Ba2RhPt3As4 (space group P-4m2) / ML-DFT (r2SCAN) / −Re(ε)/Im(ε) at a wavelength of 633 nm 0.21
Ca2Ru2GeO (space group Immm) / ML-DFT (r2SCAN) / lowest plasmon energy 12.4 eV